These calculated values have been blurred a little, so none is exact

2H-AlN, complex of Ge at an Al site and Mg replacing an Al atom | approximate HSE06 | binding energy for Ge_Al(+1) + Mg_Al(0) → Ge_Al–Mg_Al(+1) 0.23 eV
wurtzite ZnO (P63mc), Sn_Zn substitutional defect next to Cl on the O sublattice | approximate HSE06 | binding energy at E_F = the conduction band's bottom -0.56 eV
zinc-blende SiGe (F-43m), Ga-on-Si substitution as a nearest neighbour of B occupying one Ge site, an ordered alloy | approximate HSE06 | binding energy (positive if they attract) (between neutral defects) -0.03 eV
diamond cubic Si, In at a Si site next to an In atom occupying a Si site | approximate HSE06 | binding energy (positive if they attract) (In_Si(-1) + In_Si(0) → In_Si–In_Si(-1)) 0.71 eV